Estimates, from a fitted model

# ML-estimated bandgap [eV]; ML-estimated atomic volume [Å³]; ML-estimated fusion temperature [K]; ML-estimated enthalpy of formation ΔH_f [eV/atom]; ML-estimated dielectric constant ε_∞
Hf$_4$BiRbS$_4$N$_4$ = 1.59 18.8 1733 -1.50 7.2
TeOF$_4$ = 4.98 15.3 388 -1.82 2.22
K$_{1.9}$Tl$_{0.1}$Bi$_8$Se$_{13}$ = 0.53 29 999 -0.46 15.6
Rb6Tl2Ag2TeBr18 = 1.46 35 695 -1.17 4.65
ZrCu$_3$S$_3$O (R3m) = 1.70 16.8 1354 -1.10 7.4
NaIn$_2$CsSe$_4$ = 2.49 32 1064 -1.01 4.75
BaLu0.8Bi1.2O6 (P-31m) = 2.51 16.0 1595 -2.11 3.82
Ga$_6$Mn$_4$O$_{13}$ = 3.49 10.9 1971 -2.24 3.69